# A fitted model's guesses for possibly hypothetical materials (not simulated directly)

compound; theory; remark; work of separation [J/m²]
cubic BaO(100) deposited on trigonal La2O3(0001); ML-r2SCAN+rVV10; this method failed a lab check; 0.72
P6322 BaAl2O4(0001) on P63/mmc WSe2(0001), fit 2; ML-r2SCAN+rVV10; this method failed a lab check; 0.39
hexagonal Zr5Al3C(0001) deposited on rhombohedral ZnPtF6(11-20); ML-r2SCAN+rVV10; this method failed a lab check; 5.97
cubic ErAuSn(110) deposited on orthorhombic V2MoO8(010); ML-r2SCAN+rVV10; this method failed a lab check; 2.65